# ML estimates for possibly hypothetical materials (not calculations)

We ran ML-r2SCAN+rVV10 on F-43m AlP(100) on Cmcm InI(001), fit 3 (remark: this method failed a lab check) and found that its work of separation is 0.88 J/m².

We ran ML-DD-RSH-CAM on N on O's site in Hf15ZrO32 (space group Im-3m) (remark: further charges may be stable) and found that its transition level above valence band (0/-1) is 2.40 eV.

When the (0001) surface of Zr15Sc10Cu3Ag2P15 (space group P63/mcm) is calculated with ML-DFT-r2SCAN, the work function is 3.32 eV.

When CuTe2Au (space group P21/c) is calculated with ML-r2SCAN+D4, the bulk modulus is 37.8 GPa.

When ZnPtF6(01-12) on top of Ge(111) is calculated with ML-r2SCAN+rVV10 with HSE06 band edges, the valence offset (film less substrate) is -3.18 eV.

When Ac6Tm4PoO18 (space group C2) is calculated with ML-DFT-r2SCAN, the shear modulus is 64 GPa.

We ran ML-DFT-r2SCAN on amorphous As57Zr43 oxide (remark: a learned potential made the glass) and found that its formation energy is -2.54 eV/atom.

We ran ML-DFT-HSE06 on CdAlPSe (space group R3m) and found that its estimated band gap is 2.44 eV.

We ran ML-r2SCAN with HSE06 band edges on Nb3Sb/GaN(0001) (remark: this method failed a lab check) and found that its electron barrier is 0.73 eV.

When C24H14O4 (space group P-1) is calculated with ML-r2SCAN+rVV10, the shear modulus is 6.0 GPa.

We ran ML-DFT-r2SCAN on Sr3In8Al3 (space group Immm) and found that its plasma frequency is 4.22 eV.

We ran ML-DFT-PBEsol on CsZr3Ru2Sn (space group I4/mmm) and found that its estimated band gap is 0.00 eV.

We ran ML-r2SCAN+rVV10 with HSE06 band edges on a vacant Rb site in RbLuP2S6 (space group P-1) (remark: further charges may be stable) and found that its transition level above valence band (0/-1) is 0.72 eV.

We ran ML-DFT-r2SCAN on SrMgCdSb2 (space group P21/c) and found that its estimated band gap is 0.96 eV.

We ran ML-DFT-r2SCAN on Sc4TiCd3 (space group P4/mmm) and found that its bulk modulus is 71 GPa.

We ran ML-r2SCAN with HSE06 band edges on a vacant Cu site in CuScO2 (space group Immm) (remark: further charges may be stable) and found that its transition level above valence band (0/-1) is 0.22 eV.